Surrogate-model predictions

With ML-estimated r2SCAN+rVV10, we obtain for Pnma Co2Si(001) on P63/mmc Hf(10-11) an ideal work of separation (W_sep) of 4.54 J/m².

With ML-estimated r2SCAN+rVV10, we obtain for L12 VIr3 (111) grown on pyrite-type PdSb2 (111) an ideal work of separation (W_sep) of 2.92 J/m².

With ML-estimated r2SCAN+rVV10, we obtain for cubic ScPd3 (111) grown on CaCu5-type YCo5 (0001) an ideal work of separation (W_sep) of 3.79 J/m².

With ML-estimated r2SCAN+rVV10, we obtain for cubic Co2MnSi (110) grown on cubic PtP2 (110) (remark: this method failed a lab check: work of separation) an ideal work of separation (W_sep) of 3.14 J/m².

Calculations on Pnma GaO2H(100) on Fm-3m BaF2(111) with ML-estimated r2SCAN+rVV10 yield an ideal work of separation (W_sep) of 0.65 J/m².

With ML-estimated r2SCAN+rVV10, we obtain for bcc K (100) grown on tetragonal ZrO2 (001) (remark: this method failed a lab check: work of separation) an ideal work of separation (W_sep) of 0.63 J/m².

Calculations on Pm-3m TbMg(110) on P-3m1 ZrS2(0001) with ML-estimated r2SCAN+rVV10 (remark: this method failed a lab check: work of separation) yield an ideal work of separation (W_sep) of 1.95 J/m².

Calculations on WC-type MoP (0001) grown on monoclinic Pb2O3 (100) with ML-estimated r2SCAN+rVV10 (remark: this method failed a lab check: work of separation) yield an ideal work of separation (W_sep) of 3.39 J/m².

With ML-estimated r2SCAN+rVV10, we obtain for orthorhombic Cr3C2 (100) grown on orthorhombic LaYO3 (100) (remark: this method failed a lab check: work of separation) an ideal work of separation (W_sep) of 2.14 J/m².

With ML-estimated r2SCAN+rVV10, we obtain for bcc Nb (100) grown on tetragonal Ir3Si (001) an ideal work of separation (W_sep) of 5.56 J/m².

With ML-estimated r2SCAN+rVV10, we obtain for RuAl(110) on Mg-ended MgB2(0001) (aluminium diboride structure) (remark: this method has passed no lab check, and failed one on pairs that react) a separation work of 3.16 J/m².

Calculations on tetragonal TiH2 (101) grown on cubic Li2Te (111) with ML-estimated r2SCAN+rVV10 (remark: this method failed a lab check: work of separation) yield an ideal work of separation (W_sep) of 0.45 J/m².

With ML-estimated r2SCAN+rVV10, we obtain for I4/mcm CoSn2(100) on Pnnm CaCl2(100) (remark: this method failed a lab check: work of separation) an ideal work of separation (W_sep) of 0.22 J/m².

With ML-estimated r2SCAN+rVV10, we obtain for orthorhombic MoP2 (111) grown on cubic NaCl (100) (remark: this method failed a lab check: work of separation) an ideal work of separation (W_sep) of 0.3 J/m².

With ML-estimated r2SCAN+rVV10, we obtain for P-6m2 WC(10-10) on Im-3m Li(100) an ideal work of separation (W_sep) of 2.87 J/m².

Calculations on tetragonal TiAl3 (101) grown on tetragonal Pt3Ge (101) with ML-estimated r2SCAN+rVV10 yield an ideal work of separation (W_sep) of 4.04 J/m².